# ML estimates for known or invented materials (not first-principles results)

tetragonal La2FeGa4Sn2 in I4/mmm / ML-r2SCAN meta-GGA / plasma frequency 2.77 eV
hexagonal Ca2Ni12P7 in P-6 / ML-r2SCAN meta-GGA / plasma frequency 2.30 eV
hexagonal PdSe in P6_3/mmc / ML-r2SCAN meta-GGA / estimated band gap 0.00 eV
Pt2Sn3–ZnO(0001) interface / ML-r2SCAN meta-GGA / interface energy 1.16 J/m²
NbPd3 on InAs(001) / ML-r2SCAN meta-GGA / interface energy 0.54 J/m²
bilayer TaRhTe3 / ML-r2SCAN+rVV10 (remark: this method failed a lab check) / work of separation 0.355 J/m²
AlAs0.6875Sb0.3125/In0.9375Al0.0625P on GaAs(001) / ML-HSE06 + spin-orbit coupling (remark: this method failed a lab check) / electron barrier from the first layer into the second -0.16 eV
tetragonal Ag2InGaO4(001) surface in I-42m / ML-r2SCAN meta-GGA / ionization potential 5.21 eV
K3AlGe2O7 in C2/c / ML-r2SCAN meta-GGA / electronic permittivity 2.59
cubic K2YNpO6 in Fm-3m / ML-r2SCAN meta-GGA (remark: without LO-TO splitting) / highest zone-center phonon 769 cm-1
monoclinic BaCrSeO6 in C2 / ML-r2SCAN meta-GGA (remark: without LO-TO splitting) / highest zone-center phonon 728 cm-1
tetragonal AgInSn2As4(001) surface in I-4 / ML-r2SCAN+rVV10 / surface energy 0.75 J/m2
tetragonal La5CS4 in I4/m / ML-r2SCAN meta-GGA / plasma frequency 4.16 eV
tetragonal Na2MgCoF6 in I4/mcm / ML-HSE06 hybrid DFT / electronic permittivity 2.04
perovskite CaHfS3, chlorine replacing sulfur (ClS) / ML-r2SCAN with HSE06 band edges (remark: further charges may be stable) / transition level above valence band (+1/0) 2.35 eV
cubic Ca4TiAs4 in P-43n / ML-r2SCAN meta-GGA / formation energy -1.29 eV/atom
In0.8125Ga0.1875As0.6875P0.3125/In0.75Ga0.25As heterojunction grown on InP(001) / ML-HSE06 + spin-orbit coupling (remark: this method failed a lab check) / hole barrier from the first layer into the second -0.14 eV
orthorhombic SrBaMnO4 in Amm2, neutral oxygen-site vacancy (VO), O-rich growth conditions / ML-r2SCAN meta-GGA / formation energy 2.43 eV
melt-quenched amorphous aluminum lutetium silicon hafnium oxide (Al0.4Lu0.24Si0.22Hf0.14O1.68) / ML-r2SCAN+rVV10 (remark: a learned potential made the glass) / density 5.53 g/cm³
Fe3ZnC in Pm-3m, Fe and Zn on each other's sites, charge: 0 / ML-r2SCAN meta-GGA / energy to exchange two nearby atoms 1.55 eV
cubic Ca6Mg2CoRe3H4F12(310) surface in Fd-3m / ML-GGA-PBEsol / surface energy 0.75 J/m2
GaAs0.5625Sb0.4375/In0.25Al0.1875Ga0.5625As heterojunction grown on InP(001) / ML-HSE06 + spin-orbit coupling (remark: this method failed a lab check) / hole barrier from the first layer into the second 0.37 eV
monoclinic Lu2O2(O2) in C2/m, phosphorus at an interstitial site (P_i) / an ML model of the study of a defect (r2SCAN, against HSE06's band edges) (remark: further charges may be stable) / defect's formation energy in mid-gap, under the growth that favours it 6.61 eV
R-3c Ti2O3(11-20) on C2/c LiTa3O8(110), fit 2 / ML-r2SCAN+rVV10 with HSE06 band edges (remark: this method failed a lab check) / electron barrier 0.39 eV
single-layer MoSSe (Se side down)/VTe2 interface / ML-r2SCAN+rVV10 / unrelaxed work of separation 0.30 J/m²
rhombohedral Ca3VC4(01-18) surface in R-3m / ML-r2SCAN+rVV10 / work function 2.69 eV
TlAgTe(101) (Pnma)/SiO2(10-11) (P3_221) junction, coincidence cell 2 / ML-r2SCAN+rVV10 (remark: this method failed a lab check) / work of separation 1.33 J/m²
amorphous Sb26Ga13As11Se50 / ML-r2SCAN+D3 (remark: a learned potential made the glass) / estimated gap without tail states 1.47 eV
melt-quenched amorphous titanium lanthanum silicon oxide (Ti0.7La0.18Si0.12O1.91) / ML-r2SCAN with HSE06's shift (remark: a learned potential made the glass; this method failed a lab check) / estimated Tauc gap 4.22 eV
melt-quenched amorphous Si31B8.7O30.7N29.5 / ML-r2SCAN with HSE06's shift (remark: a learned potential made the glass; this method failed a lab check) / estimated Tauc gap 5.07 eV
monoclinic LaIrSi in P2_1/c, (Si_La + La_Si) defect complex, charge: 0 / ML-r2SCAN meta-GGA / energy to exchange two nearby atoms 4.89 eV
film of crystalline Mo3Rh on a-HfO2 / ML-r2SCAN meta-GGA (remark: a learned potential made the glass; this method failed a lab check) / effective work function 4.11 eV